Wherever a method is named below, the value is a machine-learned estimate of what it would give, not a calculation or measurement. Some random noise has been added.

The work of separation for the interface between Ag(111) and K2NiF4-type Sr2TiO4(001) containing Si impurities at 1.0e15 cm⁻² (remark: this method failed a lab check: a work of adhesion's change between two substrates), according to ML-estimated r2SCAN+rVV10, is 1.5 J m-2.
According to ML-estimated r2SCAN+rVV10, the relaxed work of separation for the Cu(111)/Co2Si-type Ni2Si(210) junction incorporating Cl at 0.27 monolayer coverage (remark: this method has passed no lab check, and failed one on pairs that react) equals 0.56 J m-2.
For reference, the ML-estimated r2SCAN+rVV10 work of separation for the La(001)-on-Hf-terminated orthorhombic perovskite-type SrHfO3(101) interface carrying S at a coverage of 1.44 ML (remark: this method failed a lab check: a work of adhesion's change between two substrates) is about 1.62 J m-2.
Evaluating the separation energy per unit area (after relaxation, impurity kept on the side that minimizes the energy) for Sn(100) on fluorite-type CoSi2(110) with 5.9e14 atoms/cm² of O between them (remark: not checked against measurements) with ML-estimated r²SCAN gives 0.8 J m-2.
The ML-estimated r2SCAN+rVV10 data give the film-substrate work of separation (including relaxation, with the impurity remaining on the surface where it is more stable) for the interface between Li(110) and Nb-terminated aluminium diboride-type NbB2(0001) containing 0.30 ML of S (remark: this method has passed no lab check, and failed one on pairs that react) as 2.2 J m-2.
ML-estimated r²SCAN relaxed work of separation (impurity left on the energetically preferred surface) for In(101) bonded to X1 oxyorthosilicate-type La2SiO5(-101) with Al at a dose of 1.2e15 cm^-2 in between (remark: not checked against measurements): 1.0 J m-2.
